These calculated values have been blurred a little, so none is exact.

Approximate HSE06 predicts the binding energy (positive if they attract) (P_Si(+1) + Ti_Hf(-2) → P_Si–Ti_Hf(-1)) for P on Si's site next to Ti on Hf's site in HfSiO4 (I41/amd) to be about 0.87 eV.
The approximate r2SCAN result for the binding energy (positive if they attract) (Se_Si(+1) + Se_Si(+1) → Se_Si–Se_Si(+2)) of Se on Si's site next to Se on Si's site in diamond cubic Si (Fd-3m) is about 1.1 eV.
With the approximate PBE0 functional, the binding energy (positive if they attract) (C_N(-1) + H_i(-1) → C_N–H_i(-2)) for the C–H complex (C_N–H_i) in zincblende boron nitride works out to -0.4 eV.
The table lists the approximate r2SCAN binding energy (positive if they attract) (Si_In(+1) + v_O(+2) → Si_In–v_O(+3)) for Si on In's site next to a vacancy of O in bixbyite In2O3 (Ia-3) as about 0.5 eV.
In the approximate HSE06 description of the N–Y complex (N_O–Y_Zr) in HZO (No. 7, ordered alloy), the binding energy (positive if they attract) (N_O(+3) + Y_Zr(-1) → N_O–Y_Zr(+2)) is 0.7 eV.
Applied to the F–O complex (F_O–O_i) in hexagonal lanthanum oxide (remark: the host may rearrange around F_O–O_i(+1)), approximate r2SCAN gives the binding energy (positive if they attract) (F_O(+1) + O_i(0) → F_O–O_i(+1)) as about -0.3 eV.
